# Estimates from a network trained on simulations for possibly hypothetical materials (not simulated directly)

ML-DFT-r2SCAN predicts that YZr3N4 in Pm-3m has a plasma frequency of 7.44 eV.

ML-DFT-r2SCAN predicts that cubic InIrZnZr in F-43m, cubic has a plasma frequency of 2.56 eV.

ML-DFT-r2SCAN gives monoclinic Al2Co6Cr4Ga6GeMn8 in Pm, monoclinic a plasma frequency of 2.37 eV.

ML-r2SCAN, from the Fermi surface predicts that orthorhombic Al7Pd5Th in Imm2, orthorhombic has a mean plasma frequency of 3.34 eV.

ML-DFT-r2SCAN predicts that orthorhombic AgBa3Fe4NiS in Pmc21, orthorhombic has a plasma frequency of 1.56 eV.

ML-DFT-r2SCAN predicts that tetragonal Rh2Sn2Sr in I4/mmm, tetragonal has a plasma frequency of 3.94 eV.

ML-DFT-r2SCAN gives monoclinic Eu2FeO6Ti in P21/c, monoclinic a plasma frequency of 0.60 eV.

ML-DFT-r2SCAN gives cubic CoFeVZn in F-43m, cubic a plasma frequency of 2.64 eV.

ML-DFT-r2SCAN predicts that tetragonal In10Ir4Rh6Sr5Y9 in P4/mmm, tetragonal has a plasma frequency of 2.45 eV.

ML-DFT-r2SCAN gives Mg5In5Zn2 in C2/m a plasma frequency of 6.93 eV.

ML-DFT-r2SCAN predicts that tetragonal Ir4MgZr5 in P4/mmm, tetragonal has a plasma frequency of 3.98 eV.

ML-DFT-r2SCAN gives cubic Ca2Pd23Si7Y3 in Fm-3m, cubic a plasma frequency of 2.98 eV.

ML-DFT-r2SCAN gives monoclinic AgRhSr4 in C2/c, monoclinic a plasma frequency of 2.25 eV.

ML-r2SCAN, from the Fermi surface gives cubic Cu3Ni in Fm-3m, cubic a mean plasma frequency of 6.37 eV.

ML-r2SCAN+rVV10 gives hexagonal AlCa2Pt in P-62m, hexagonal a plasma frequency of 4.23 eV.

ML-DFT-r2SCAN gives tetragonal IrNbNiRuTa in P4mm, tetragonal a plasma frequency of 4.18 eV.